# ML estimates for possibly hypothetical materials (not calculations)

ML-r2SCAN+rVV10 with HSE06 band edges predicts that the cubic yttrium dititanate (110)/hexagonal molybdenum ditelluride (0001) heterojunction has a valence offset (film less substrate) of -2.01 eV. ML-r2SCAN on a learned potential's paths gives O vacancy migration in triclinic SrLu4Nb4O11 (P1, No. 1) (path: the easiest) a migration barrier of 1.55 eV. ML-r2SCAN gives FrRb2As (Fm-3m) a predicted band gap of 0.83 eV. ML-r2SCAN+rVV10 with HSE06 band edges gives the trigonal InSiTe3 (0001)/tetragonal yttrium orthovanadate (100) heterojunction a valence offset (film less substrate) of 3.10 eV. ML-r2SCAN with HSE06 band edges gives Mg on Y's site in YF3 (P63/m) (remark: further charges may be stable) a transition level above valence band (0/-1) of 2.98 eV. ML-HSE06 predicts that tetragonal Nd5AgTe4 (I4/m, No. 87) (remark: 4f levels left out) has a predicted band gap of 0.00 eV. ML-r2SCAN predicts that the neutral O vacancy (V_{O}) in trigonal K4Pd3O2 (P-3m1, No. 164) (O-rich conditions) has a formation energy of 3.85 eV. ML-r2SCAN gives amorphous Si58P26Y16 oxide (remark: a learned potential made the glass) a static dielectric constant of 5.45. ML-HSE06 gives triclinic GeLaO(PO4) (P-1, No. 2) a predicted band gap of 4.86 eV. ML-r2SCAN with HSE06's shift predicts that amorphous Si27Ca9.5O63.5 (remark: a learned potential made the glass; this method failed a lab check) has a predicted Tauc gap of 6.71 eV. ML-r2SCAN+rVV10 predicts that the (02-3) surface of C16H19BrO3 (P-1) has an ionization potential of 5.47 eV. ML-r2SCAN predicts that a hexagonal Ba2Y12Ga7(10-10) slab (P-6, No. 174) has an adsorption energy of CO by r2SCAN of -3.02 eV. ML-r2SCAN predicts that orthorhombic Li4Ag2BiAs (Amm2, No. 38) has a mean electron effective mass of 0.237 electron masses. ML-HSE06 with spin–orbit coupling gives Ge0.875Sn0.125/Ge0.90625Sn0.09375 on Si0.90625Sn0.09375(001) (remark: this method failed a lab check) an electron barrier from the first layer into the second of 0.02 eV. ML-r2SCAN+rVV10 predicts that a film of iridium (111) on beryllium oxide (10−10) (remark: this method failed a lab check) has a work of separation of 0.77 J/m². ML-r2SCAN with HSE06 band edges predicts that the Ag vacancy (V_{Ag}) in triclinic Ag2W2O7 (silver ditungstate) (P-1, No. 2) (remark: further charges may be stable) has a transition level above valence band (0/-1) of 0.51 eV. ML-r2SCAN predicts that a monoclinic V5S2(221) slab (C2/c, No. 15) has a surface energy of 1.63 J/m². ML-r2SCAN predicts that triclinic Sm3LaO6 (P-1, No. 2) has an electronic permittivity of 4.00. ML-r2SCAN gives monoclinic Na4PbSi2S6 (C2, No. 5) a hole mass of 1.25 m_e. ML-r2SCAN+rVV10 gives Ti3C2Cu (P63/mmc) a bulk modulus of 178 GPa. ML-r2SCAN+rVV10 predicts that an iridium (100) contact to 1L-ZrS2 has a unrelaxed work of separation of 2.34 J/m². ML-HSE06 gives orthorhombic RbCS2 (Pmc21, No. 26) a predicted band gap of 2.93 eV. ML-HSE06 with spin–orbit coupling gives GaAs0.8125Sb0.1875/GaAs on In0.3125Ga0.6875Sb(001) (remark: this method failed a lab check) a hole barrier from the first layer into the second of 0.07 eV. ML-r2SCAN+rVV10 gives a two-layer YGaI slab (remark: this method failed a lab check) a work of separation of 0.236 J/m². ML-r2SCAN with hybrid band edges gives a Hf0.7Ge0.3O2/1L-WS2 gate stack (remark: a learned potential made the glass; this method failed a lab check) an electron barrier of 1.45 eV. ML-r2SCAN gives monoclinic Lu2MgTaO5N (P21, No. 4) a static dielectric constant of 17.9. ML-r2SCAN+D3 gives amorphous SbTeS (atomic ratio Sb:Te:S = 16:11:73) (remark: a learned potential made the glass) a predicted gap without tail states of 1.31 eV. ML-HSE06 gives a rhombohedral KInS2(01-12) slab (R-3m, No. 166) (from the bulk band edges) an ionization potential of 6.00 eV. ML-r2SCAN predicts that an orthorhombic Ag2ZnGa3(001) slab (Pmna, No. 53) has a surface energy of 0.65 J/m². ML-r2SCAN gives a monoclinic BiMoO4(10-1) slab (P2/c, No. 13) an ionization potential of 4.69 eV. ML-r2SCAN+U+rVV10 gives triclinic B14H26CoO20Se2 (P-1, No. 2) a mean electron effective mass of 28 electron masses. ML-r2SCAN+rVV10 predicts that monoclinic Rb2Ra2O3 (C2/m, No. 12) has a hole mass of 2.37 m_e.